These calculated values have been blurred a little, so none is exact

- monoclinic HfO2, nearest-neighbour pair of the N interstitial and substitutional Sn on the Hf site: approximate HSE06 (remark: N_i(-3) can rearrange into a lower defect; the host may rearrange around N_i(-3); N_i can rearrange into a lower defect) binding energy (positive if they attract) (Sn_Hf(0) + N_i(-3) → Sn_Hf–N_i(-3)) 0.26 eV